Neural-network predictions for materials that may not exist (not calculations):

amorphous SiO2/HfO2 with an oxide layer of 75% Sn and 25% Tl was studied in ML-DFT-r2SCAN (remark: a learned potential made the glass; this method failed a lab check; the HfO2 is largely crystalline), where its ΔVth equals -0.335 V.

Si₅RuO₁₂ in Cmmm, orthorhombic was studied in ML-DFT-r2SCAN, where its bulk elastic modulus equals 309 GPa.

HfZrLaAlOxNy glass (Hf:Zr:La:Al = 42:34:17:7, O:N = 58:42) was studied in ML-r2SCAN+rVV10 (remark: a learned potential made the glass), where its elastic modulus equals 134 GPa.

The (112) surface plane of MgGeB₂ in P4₂/mmc, tetragonal was studied in ML-DFT-r2SCAN, where its E_surf equals 0.93 J m⁻².